Surrogate-model predictions

| crystal | functional | remark | work of separation [J/m²] |
|---|---|---|---|
| chalcopyrite CuBS2 (101) with a fcc actinium (111) overlayer | surrogate r2SCAN+rVV10 | this method failed a lab check: work of separation | 1.95 |